Task: estimate the ML-r²SCAN+rVV10 result for FeNi3 (111) (Pm-3m)/gallium phosphate (10-12) (P3121), coincidence cell 2 (remark: this method failed a lab check).
Answer: work of interfacial separation 1.78 J/m^2

Q: What does ML-r²SCAN+rVV10 give for strontium zinc oxide (101) (Pnma)/gadolinium tantalate (010) (P2/c) (remark: this method failed a lab check)?
A: The work of interfacial separation is 1.01 J/m^2.

Q: What does ML-r²SCAN+rVV10 give for tin monoxide (001) (P4/nmm)/aluminum antimonide (100) (F-43m), coincidence cell 2 (remark: this method failed a lab check)?
A: The work of interfacial separation is 0.48 J/m^2.

Task: estimate the ML-r²SCAN+rVV10 result for TaRuSb (110) (F-43m)/LiRhO2 (10-14) (R-3m) (remark: this method failed a lab check).
Answer: work of interfacial separation 2.73 J/m^2

Q: What does ML-r²SCAN+rVV10 give for HoMg (111) (Pm-3m)/tantalum oxynitride (100) (P21/c) (remark: this method failed a lab check)?
A: The work of interfacial separation is 2.66 J/m^2.

Task: estimate the ML-r²SCAN+rVV10 result for Im-3m W(110) on P21/c SrBiO3(010) (remark: this method failed a lab check).
Answer: work of interfacial separation 3.81 J/m^2

Task: estimate the ML-r²SCAN+rVV10 result for indium (101) (I4/mmm)/potassium selenide (110) (Fm-3m), coincidence cell 2 (remark: this method failed a lab check).
Answer: work of interfacial separation 0.52 J/m^2

Task: estimate the ML-r²SCAN+rVV10 result for Nb3Te (111) (Pm-3n)/calcium oxide (100) (Fm-3m) (remark: this method failed a lab check).
Answer: work of interfacial separation 1.40 J/m^2